Q: What does ML-r2SCAN meta-GGA give for Sc3Au2Ru9 (Immm)?
A: The rigidity modulus is 69 GPa.

Q: What does ML-r2SCAN+D3 give for a-As–Sb–Te (18 at.% As, 15 at.% Sb and 67 at.% Te) (remark: a learned potential made the glass)?
A: The ΔE_form is 0.08 eV atom⁻¹.

Q: What does an ML model of a dielectric-dependent hybrid with spin–orbit coupling give for the β-Al₀.₂₅In₀.₅Ga₁.₂₅O₃/β-Al₁.₂₅Ga₀.₇₅O₃ heterojunction (substrate: β-Al₀.₅Ga₁.₅O₃(010)) (remark: this method failed a lab check)?
A: The band offset VBM(β-Al₀.₂₅In₀.₅Ga₁.₂₅O₃) − VBM(β-Al₁.₂₅Ga₀.₇₅O₃) is 0.26 eV.

Q: What does ML-r2SCAN meta-GGA give for the (101̄) surface plane of monoclinic magnesium cadmium zinc oxide (MgCdZn₂O₄) (Pm, no. 6) (from the bulk band edges)?
A: The valence band maximum below the vacuum level is 5.79 eV.

Q: What does ML-r2SCAN meta-GGA give for KBa7Bi3Se3 (R3)?
A: The rigidity modulus is 15.0 GPa.

Task: estimate the ML-r2SCAN+rVV10 result for a triclinic BaAs₂F₁₂(001) slab (P1̄, no. 2).
Answer: surface energy γ 0.17 J m⁻²

Task: estimate the ML model of the study of a defect (r2SCAN, against HSE06's band edges, with one trapped carrier's self-interaction removed) result for a substitutional Sb impurity at the Se site in monoclinic zinc beryllium selenide (ZnBe₂Se₃) (Cc, no. 9) (remark: further charges may be stable).
Answer: energy of formation of the defect with the Fermi energy at the gap centre, in the growth limit that favours it 1.24 eV

Q: What does ML-r2SCAN+rVV10 give for orthorhombic La₃Ge₃BiS₁₁ (Pbca, no. 61) (remark: without LO-TO splitting)?
A: The highest optical phonon frequency at Γ is 428 cm⁻¹.